Values estimated by a neural network for possibly hypothetical materials

[ML-HSE06 hybrid DFT] CaPtB₂O₆ (P-43m): ε_∞ = 4.09
[ML-r2SCAN meta-GGA] Cr₂Sc₄C₅ (C2/m): rigidity modulus = 99 GPa
[ML-r2SCAN meta-GGA] Sm3BiO6 (Ia-3), (111) surface (remark: 4f levels left out): ionisation energy = 4.80 eV
[ML-r2SCAN meta-GGA] ScHf₆As₄P (P4/mmm): bulk modulus B = 136 GPa
[ML-r²SCAN+rVV10] Sr2Ga (I4/mmm), (103) surface: vacuum work function = 2.79 eV
[ML-r2SCAN meta-GGA] CrNb₃Ta₆Mg₆Ca₂ (Cmmm), (111) surface: surface energy γ = 1.39 J m-2
[ML-r2SCAN meta-GGA] Ga₆Ru₅Mg (Immm): bulk modulus B = 187 GPa
[ML-r²SCAN with HSE06's shift] amorphous La73Y27 oxynitride with 22% N (remark: a learned potential made the glass; this method failed a lab check): predicted Tauc optical gap = 3.03 eV
[ML-r2SCAN meta-GGA] SrAg2Ir3 (P4/mmm): bulk modulus B = 127 GPa
[ML-r2SCAN meta-GGA] Y2C on AlP(001): γ_int = -0.85 J m-2
[ML-r2SCAN meta-GGA] ZrCaSiF₂ (P3m1): static dielectric constant ε_0 = 34.2
[ML-RPBE] Al₂Te₃ (R-3m), (11-26) surface: ΔE_ads(OOH) at the RPBE level = 3.40 eV
[ML-r2SCAN meta-GGA] Ti₄RhN₃ (I4mm), (211) surface: vacuum work function = 3.39 eV
[ML-HSE06 with spin–orbit coupling] junction between In₀.₁₈₇₅Ga₀.₈₁₂₅As₀.₆₂₅Sb₀.₃₇₅ and In₀.₃₁₂₅Ga₀.₆₈₇₅As₀.₄₃₇₅Sb₀.₅₆₂₅, (110) orientation, at the in-plane lattice constant of In₀.₅₅Ga₀.₄₅As (remark: this method failed a lab check): conduction band offset of In₀.₃₁₂₅Ga₀.₆₈₇₅As₀.₄₃₇₅Sb₀.₅₆₂₅ with respect to In₀.₁₈₇₅Ga₀.₈₁₂₅As₀.₆₂₅Sb₀.₃₇₅ = 0.15 eV
[ML-r2SCAN meta-GGA] Co9Ga8Sb2 (I4/mmm), (001) surface: vacuum work function = 4.47 eV
[ML-r2SCAN meta-GGA] a-ZrO₂ covered by MoBe (remark: a learned potential made the glass; this method failed a lab check): effective work function of the metal on the dielectric = 3.99 eV
[ML-RPBE] Zn₅PtCa₆ (Cmmm), (201) surface: E_ads(H) from RPBE = -0.39 eV
[ML-r²SCAN+rVV10] amorphous Si92Ge8 oxynitride with 53% N (remark: a learned potential made the glass): formation energy per atom (E_form) = -1.77 eV atom⁻¹
[ML-r²SCAN with HSE06 band edges] RbAgSe2O6F2 (Amm2), F on O's site (remark: further charges may be stable): (0/-1) CTL above the VBM = 1.68 eV
[ML-r²SCAN+rVV10] BeHgSe₂ (P3₁21): E_f = -0.52 eV atom⁻¹
[ML-r²SCAN, quasi-harmonic to first order] BiEu₂₃Nd₆ (Fm-3m): r²SCAN orientation-averaged coefficient of linear thermal expansion at room temperature = 16.7 ×10⁻⁶ K⁻¹
[ML-r²SCANh] TaCu₂CaO₄ (F23) (remark: without LO-TO splitting): highest phonon wavenumber at q = 0 (without LO–TO splitting) = 811 cm⁻¹
[ML-r2SCAN meta-GGA] Ti₅C₂N (R-3m): E_f = -1.08 eV atom⁻¹
[an ML model of a dielectric-dependent hybrid with spin–orbit coupling] junction between Ba₀.₅Pb₀.₅Hf₀.₂₅Sn₀.₇₅O₃ and Ba₀.₅Pb₀.₅Zr₀.₅Ge₀.₅O₃, (001) orientation, at the in-plane lattice constant of LaScO₃ (remark: this method failed a lab check): conduction band offset of Ba₀.₅Pb₀.₅Zr₀.₅Ge₀.₅O₃ with respect to Ba₀.₅Pb₀.₅Hf₀.₂₅Sn₀.₇₅O₃ = 0.54 eV
[ML-r2SCAN meta-GGA] Ir₃Ni₁₄Fe₁₃Ga₇Y₁₄ (I-4): ω_p = 1.64 eV
[ML-r²SCAN+rVV10] GdMgGeBr (R-3m): effective mass of holes = 1.53 m_0
[ML-r²SCAN+rVV10] KNbO₃(010) with a Rb₂S₅(001) overlayer (remark: this method failed a lab check): work of separation = 0.45 J m-2
[ML-r²SCAN+rVV10] NiAl(110) on N-ended TaN(0001) (tungsten carbide structure) (remark: this method failed a lab check): work of separation = 3.75 J m-2
[ML-r²SCAN+rVV10] Rb₂GeSb₂ (Ibam): electron effective mass = 1.10 m_0
[ML-r²SCANh] CoLi₇N₄ (P4₁): predicted electronic band gap = 1.55 eV
[ML-r²SCAN with HSE06 band edges] Mn7Hf(BO3)6 (R-3), B vacancy (remark: further charges may be stable): (+1/0) CTL above the VBM = 1.02 eV
[ML-HSE06 hybrid DFT] Cr₁₁TaGaSe₆S₁₈ (P6₃/mcm): predicted electronic band gap = 0.38 eV